# Predictions of a model fitted to DFT for known or invented materials

When amorphous ZrSb (atomic ratio Zr:Sb = 23:77) is calculated with ML-r²SCAN+rVV10 (remark: a learned potential made the glass), the formation energy is -0.17 eV/atom.

When amorphous Hf₁₇.₅Mg₁₁.₉Si₇.₈O₆₂.₇ is calculated with ML-r²SCAN+rVV10 (remark: a learned potential made the glass), the formation energy is -3.36 eV/atom.

We ran ML-r²SCAN+rVV10 on amorphous Si–Al–B–O–N (17.5 at.% Si, 14.7 at.% Al, 8.6 at.% B, 37.9 at.% O and 21.3 at.% N) (remark: a learned potential made the glass) and found that its formation energy is -2.22 eV/atom.

When amorphous AlCNH (atomic ratio Al:C:N:H = 78:6:7:9, ρ = 2.258 g/cm³) is calculated with ML-r²SCAN+rVV10 (remark: a learned potential made the glass), the formation energy is -0.01 eV/atom.

When FeCoHfNb glass (atomic ratio Fe:Co:Hf:Nb = 42:28:25:5) is calculated with ML-DFT-r2SCAN (remark: a learned potential made the glass), the formation energy is -0.02 eV/atom.

When amorphous GaGeSe (atomic ratio Ga:Ge:Se = 7:24:69) is calculated with ML-r²SCAN+rVV10 (remark: a learned potential made the glass), the formation energy is -0.23 eV/atom.

We ran ML-DFT-r2SCAN on FeCoBP glass (atomic ratio Fe:Co:B:P = 49:17:11:23) (remark: a learned potential made the glass) and found that its formation energy is -0.13 eV/atom.

We ran ML-DFT-r2SCAN on FeTa glass (atomic ratio Fe:Ta = 78:22) (remark: a learned potential made the glass) and found that its formation energy is 0.13 eV/atom.

We ran ML-r²SCAN+rVV10 on amorphous P83C5O8N4 at 2.516 g/cm³ (remark: a learned potential made the glass) and found that its formation energy is -0.04 eV/atom.

When amorphous Si56Fe23Y17B4 oxynitride with 49% N is calculated with ML-r²SCAN+rVV10 (remark: a learned potential made the glass), the formation energy is -2.01 eV/atom.

When amorphous Al₂₅.₅Zr₇.₄P₄.₁O₆₃.₁ is calculated with ML-r²SCAN+rVV10 (remark: a learned potential made the glass), the formation energy is -3.22 eV/atom.

When CoTiNb glass (atomic ratio Co:Ti:Nb = 57:28:15) is calculated with ML-DFT-r2SCAN (remark: a learned potential made the glass), the formation energy is -0.06 eV/atom.

When amorphous W77P15Mo8 oxide is calculated with ML-r²SCAN+rVV10 (remark: a learned potential made the glass), the formation energy is -2.20 eV/atom.

When amorphous Hf–Sr–Y–O–N (21.4 at.% Hf, 16.1 at.% Sr, 3.7 at.% Y, 47.7 at.% O and 11.2 at.% N) is calculated with ML-r²SCAN+rVV10 (remark: a learned potential made the glass), the formation energy is -3.15 eV/atom.

We ran ML-r²SCAN+rVV10 on amorphous Ta₁₈Bi₁₀.₂La₄.₆O₆₇.₂ (remark: a learned potential made the glass) and found that its formation energy is -2.74 eV/atom.

We ran ML-r²SCAN+rVV10 on amorphous Al₃₅.₉Na₆.₈O₅₇.₃ (remark: a learned potential made the glass) and found that its formation energy is -3.11 eV/atom.

When amorphous GaGeAs (atomic ratio Ga:Ge:As = 21:63:16) is calculated with ML-r²SCAN+rVV10 (remark: a learned potential made the glass), the formation energy is 0.07 eV/atom.

We ran ML-r²SCAN+rVV10 on amorphous Sn₁₉.₂W₇In₅.₈O₆₈.₁ (remark: a learned potential made the glass) and found that its formation energy is -1.87 eV/atom.

When amorphous Si23Sb26Te41Ga10 is calculated with ML-r²SCAN+rVV10 (remark: a learned potential made the glass), the formation energy is 0.00 eV/atom.

When amorphous Na₅₀.₃Hf₈.₂O₄₁.₅ is calculated with ML-r²SCAN+rVV10 (remark: a learned potential made the glass), the formation energy is -2.15 eV/atom.

We ran ML-r²SCAN+rVV10 on amorphous Hf–B–O–N (23.2 at.% Hf, 14.2 at.% B, 51.9 at.% O and 10.6 at.% N) (remark: a learned potential made the glass) and found that its formation energy is -2.97 eV/atom.

We ran ML-r²SCAN+rVV10 on amorphous SiN:H (44 at.% Si, 15 at.% N and 41 at.% H, ρ = 2.561 g/cm³) (remark: a learned potential made the glass) and found that its formation energy is -0.06 eV/atom.

When amorphous Si₂₀.₅B₉.₂P₄.₄O₆₅.₉ is calculated with ML-r²SCAN+rVV10 (remark: a learned potential made the glass), the formation energy is -2.76 eV/atom.

We ran ML-r²SCAN+rVV10 on amorphous Hf₁₆Ti₁₄Zr₃.₃O₆₆.₇ (remark: a learned potential made the glass) and found that its formation energy is -3.55 eV/atom.

When amorphous Si54Na27Cu12Ti7 oxide is calculated with ML-r²SCAN+rVV10 (remark: a learned potential made the glass), the formation energy is -2.71 eV/atom.

When amorphous Si67Ge33 oxynitride with 35% N is calculated with ML-r²SCAN+rVV10 (remark: a learned potential made the glass), the formation energy is -1.86 eV/atom.

We ran ML-r²SCAN+rVV10 on amorphous Ti₂₈.₅Al₅.₈O₆₅.₇ (remark: a learned potential made the glass) and found that its formation energy is -3.28 eV/atom.

When amorphous AsTeSe (atomic ratio As:Te:Se = 11:49:40) is calculated with ML-r²SCAN+rVV10 (remark: a learned potential made the glass), the formation energy is 0.09 eV/atom.

When amorphous Zn70Co30 is calculated with ML-DFT-r2SCAN (remark: a learned potential made the glass), the formation energy is 0.12 eV/atom.

We ran ML-r²SCAN+rVV10 on amorphous N₄F (ρ = 2.292 g/cm³) (remark: a learned potential made the glass) and found that its formation energy is -0.33 eV/atom.

When amorphous Al–Ta–O–N (39.8 at.% Al, 3 at.% Ta, 37.2 at.% O and 20 at.% N) is calculated with ML-r²SCAN+rVV10 (remark: a learned potential made the glass), the formation energy is -2.50 eV/atom.

When amorphous Ta₁₉.₅Si₁₀.₅O₆₉.₉ is calculated with ML-r²SCAN+rVV10 (remark: a learned potential made the glass), the formation energy is -3.00 eV/atom.